# A fitted model's guesses for known or invented materials (not simulated directly)

Calculations on Ba15SrHf4Ti12O48 (R3m) with ML-HSE yield a predicted band gap of 4.22 eV.
Calculations on Na2ErNpO6 (P21/c) with ML-HSE (remark: 4f levels left out) yield a predicted band gap of 3.01 eV.
With ML-HSE, we obtain for Tm₄BeZn₂Te₉ (C2, no. 5) (remark: 4f levels left out) a predicted band gap of 1.41 eV.
Calculations on AuAsS₄ (P-1, no. 2) with ML-GW (G₀W₀@r2SCAN) yield a predicted band gap of 2.27 eV.
With ML-HSE, we obtain for Ca₄N₂ClF (R-3m, no. 166) a predicted band gap of 3.25 eV.
Calculations on TaGe₄IrRh₂O₄ (P31m, no. 157) with ML-HSE yield a predicted band gap of 0.17 eV.
With ML-HSE, we obtain for MnClBr (P2₁/c, no. 14) a predicted band gap of 4.72 eV.
Calculations on Ag₃Ni₂P₃O₁₂ (C2/c, no. 15) with ML-HSE yield a predicted band gap of 0.92 eV.
With ML-DD-r2SCANH with spin-orbit coupling, we obtain for Mg₅OS₄ (R-3m, no. 166) a predicted band gap of 4.82 eV.
Calculations on LuNaO₂ (I4₁/amd, no. 141) with ML-HSE yield a predicted band gap of 5.56 eV.
Calculations on VTa₂As₃O₁₅ (P1, no. 1) with ML-HSE yield a predicted band gap of 3.54 eV.
Calculations on Na3LiTi2Ge4O14·2H2O (C2/c) with ML-HSE yield a predicted band gap of 5.18 eV.